These calculated values have been blurred a little, so none is exact.

In the case of O as an interstitial at the interface of GaAs on Ge(001) (1.55×10¹⁴ per cm²) (remark: a nearly equal site gives another shift), the E(solute at interface) − E(solute in bulk GaAs) from approximate DFT-HSE06 is about -0.5 eV.
For the relative energy of an interstitial in the bulk of GaP (main interface site as zero) of the Cl interstitial at the interface between GaP and the Si(001) substrate (1.69 x 10^14 cm^-2), approximate DFT-r2SCAN yields 0.69 eV.
Our approximate DFT-r2SCAN estimate of the work of separation with slabs frozen at the interface geometry for the largely disordered AlCu/a-Al2O3 interface, interfacial oxygen 2 nm⁻² (remark: a learned potential made the glass) is about 3.24 J/m².
Based on approximate DFT-HSE06, the association energy (neutral defects, positive means attraction) for the v_Cu–v_Cu pair in cuprite cuprous oxide (remark: the host may rearrange around v_Cu(0)) is estimated at -0.54 eV.
This section concerns the O_N–Cd_Ga pair in wurtzite gallium nitride (P6_3mc), whose E_rel (lowest found at r = 3.23 Å, q = 0, zero at the nearest pair) in approximate DFT-r2SCAN is 0.39 eV.
According to approximate PBE0, the association energy ((Sn_In-W_In)^•• from Sn_In^• + W_In^•, positive means attraction) for the W_In–Sn_In pair in IGZO (InGaZnO4) (P2/m, chemically ordered alloy) equals about -0.6 eV.
As for diffusion of interstitial W in lanthanum aluminate (LaAlO3) (R-3c, rhombohedral, q = +2, unpaired electrons: 2) (remark: If the spin changes on the way, to 0 unpaired electrons, the barrier in r2SCAN could be as low as 1.05 eV, or lower if opposite spins part; If the spin changes on the way, to 0 unpaired electrons, the barrier in HSE06 could be as low as 1.02 eV, or lower if opposite spins part), the upper bound to the energy barrier for migration in three dimensions with approximate DFT-r2SCAN comes out at 1.59 eV.
The table lists the approximate PBE0 association energy ((Al_Ga-Fe_Ga)^• from Al_Ga^× + Fe_Ga^•, positive means attraction) for Al on Ga's site next to Fe on Ga's site in β-Ga2O3 (C2/m) as about 0.1 eV.
System: the Ge_Al–F_O pair in alpha-alumina (R-3c); functional: approximate DFT-r2SCAN; (2+/0) thermodynamic transition level above the valence band edge: about 3.7 eV.
Density functional theory with approximate DFT-r2SCAN puts the E_rel (lowest found at r = 4.51 Å, q = +3, zero at the nearest pair) for Ge on Y's site next to a vacancy of O in cubic Y2O3 (Ia-3) at about 1.15 eV.
The approximate DFT-r2SCAN value of the E(solute at interface) − E(solute in bulk GaAs) for H as an interstitial at the interface of Al0.5Ga0.5As on GaAs(001) (1.56×10¹⁴ per cm²) is 0.0 eV.
Within the approximate DFT-r2SCAN approximation, the highest saddle-point energy for solute jumps for v_Si-mediated N_Si diffusion in silicon carbide (SiC) (P6_3mc, 4H, q = +1) (remark: In r2SCAN a form with the empty site further from the guest, or the host further rearranged, lies up to 0.9 eV below the lowest compact form; In r2SCAN the search met a form with two or more host atoms on other elements' sites, 7.3 eV under the path's top; The program warned of excitonic_instability at the lowest form or on the highest hop, so an electronic state may not be the lowest; At the highest saddle the closed shell isn't the lowest electronic state) takes the value about 6.19 eV.
The value we adopt for the approximate DFT-r2SCAN highest saddle-point energy for solute jumps of v_Y-mediated Sn_Y diffusion in yttrium oxyfluoride (YOF) (R-3m, rhombohedral, q = -2) is about 2.2 eV.
